{"formula": "orthorhombic dysprosium palladium oxide (DyPdO)", "sg": "Pnma, #62", "xc": "ML-r2SCAN", "intensity reflection coefficient at 650 nm [%]": 38}
{"formula": "tetragonal Pd-Al-Fe compound Pd9AlFe2", "sg": "P4/mmm, #123", "xc": "ML-r2SCAN", "intensity reflection coefficient at 650 nm [%]": 68}
{"formula": "tetragonal CaHf3Ga21Ir18Rh", "sg": "I-4, #82", "xc": "ML-r2SCAN", "intensity reflection coefficient at 650 nm [%]": 50}
{"formula": "Cr4Cu21Ag19Rh2", "sg": "Cmmm", "xc": "ML-r2SCAN", "intensity reflection coefficient at 650 nm [%]": 71}
{"formula": "orthorhombic Sc-Nb-Co compound Sc2NbCo2", "sg": "Immm, #71", "xc": "ML-r2SCAN", "intensity reflection coefficient at 650 nm [%]": 59}
{"formula": "hexagonal Sr-Ag-Pt compound SrAg3Pt", "sg": "P63/mmc, #194", "xc": "ML-r2SCAN", "intensity reflection coefficient at 650 nm [%]": 56}
{"formula": "tetragonal Sc2Se9Ag", "sg": "P4/mmm, #123", "xc": "ML-r2SCAN", "intensity reflection coefficient at 650 nm [%]": 52}
{"formula": "NbPt8Zn2", "sg": "C2/m", "xc": "ML-r2SCAN", "intensity reflection coefficient at 650 nm [%]": 62}
{"formula": "YSc3B4", "sg": "C2/c", "xc": "ML-r2SCAN", "intensity reflection coefficient at 650 nm [%]": 44}
{"formula": "cubic tantalum boride (TaB2)", "sg": "Fd-3m, #227", "xc": "ML-r2SCAN", "intensity reflection coefficient at 650 nm [%]": 75}
{"formula": "tetragonal Zr-Ga-Au compound Zr2GaAu3", "sg": "P4/mmm, #123", "xc": "ML-r2SCAN", "intensity reflection coefficient at 650 nm [%]": 58}
{"formula": "orthorhombic Ba-Cu compound Ba3Cu2", "sg": "Cmc21, #36", "xc": "ML-r2SCAN+rVV10", "intensity reflection coefficient at 650 nm [%]": 58}
{"formula": "orthorhombic rhodium indium germanide (Rh2InGe)", "sg": "Pmmn, #59", "xc": "ML-r2SCAN", "intensity reflection coefficient at 650 nm [%]": 54}
{"formula": "hexagonal europium cobalt phosphide (EuCoP)", "sg": "P63/mmc, #194", "xc": "ML-r2SCAN+rVV10", "intensity reflection coefficient at 650 nm [%]": 54}
{"formula": "orthorhombic lanthanum rhodium silicide (LaRh5Si2)", "sg": "Immm, #71", "xc": "ML-r2SCAN", "intensity reflection coefficient at 650 nm [%]": 59}
{"formula": "Zn3Cu10SiNi4Au", "sg": "Cm", "xc": "ML-r2SCAN", "intensity reflection coefficient at 650 nm [%]": 65}